To the reader: each result here is what a machine-learned model estimates the named functional would give, not a calculation or measurement. Some random noise has been added.

The short answer is that the estimated DFT (r2SCAN) interfacial segregation energy (energy at the preferred interface site, taking the semiconductor interior as zero) for substitutional Ga at the interface of Sc3Si5 on Si(100) (remark: an idealized interface) is -0.8 eV.
Result for an interface between Hf2La2O7 and Si(100) containing an extra Mn atom between lattice sites (remark: an idealized interface; a learned potential made the glass), estimated DFT (r2SCAN) level, best-site segregation energy: -0.1 eV.
Estimated DFT (r2SCAN) | the W interstitial located at the Si(100)/Ca5Ge3 boundary (remark: an idealized interface) | solute segregation energy (energy with the dopant at its preferred interface site less that with it in the semiconductor) | -1.74 eV
The predicted segregation energy (best interface site versus semiconductor bulk, negative values favour pile-up) for the Se-on-Ge substitution located at the Ge(100)/Nb5Si3 boundary (remark: an idealized interface), using estimated DFT (r2SCAN), is about -2.8 eV.
Estimated DFT (r2SCAN) predicts the interfacial segregation energy for substitutional Te on the Si site located at the Si(100)/Er2Pt boundary (remark: an idealized interface) to be -2.3 eV.
Within estimated DFT (r2SCAN), the solute segregation energy (energy with the dopant at its preferred interface site less that with it in the semiconductor) for one Au atom in an interstitial position at the Si(100) face beneath a layer of YZn (remark: an idealized interface) comes to about -3.30 eV.
The estimated DFT (r2SCAN) functional places the segregation energy per atom (most stable interface position minus a position inside the semiconductor) for an interstitial Ag atom at the boundary between Si(100) and a film of BaGe6 (relaxed from COD 4341768) (remark: an idealized interface) at -2.18 eV.
The entry for a single Bi atom replacing Si at the interface between V3Ge and Si(110) (remark: an idealized interface) records the estimated DFT (r2SCAN) bulk-to-interface transfer energy (dopant energy at the best interface site minus that in the semiconductor) as -0.89 eV.
Within estimated DFT (r2SCAN), the dopant segregation energy (best interface site relative to the semiconductor interior, negative if the interface is preferred) for S at an interstitial site placed at the Zr-on-Si(111) interface (remark: an idealized interface) comes to -3.5 eV.
System: the SrGe (relaxed from COD 2311053)/Si(110) heterointerface hosting the Zr_i defect (remark: an idealized interface); functional: estimated DFT (r2SCAN); interfacial dopant segregation energy: -1.34 eV.
We report the estimated DFT (r2SCAN) segregation energy per dopant atom for the Pd_i defect at the interface of Si(100) with an overlayer of Ta0.9Nb0.1O2.5 (remark: an idealized interface; a learned potential made the glass) as -0.62 eV.
Applied to an extra Fe atom between lattice sites located at the Si(110)/HfN boundary (remark: an idealized interface), estimated DFT (r2SCAN) gives the solute segregation energy (energy with the dopant at its preferred interface site less that with it in the semiconductor) as about -1.5 eV.
Here the segregation energy (negative when the best interface site is more stable than a site inside the semiconductor) for Ge occupying one Si site placed at the Ta0.6Si0.4O2.3-on-Si(100) interface (remark: an idealized interface; a learned potential made the glass) is given by estimated DFT (r2SCAN) as -0.15 eV.
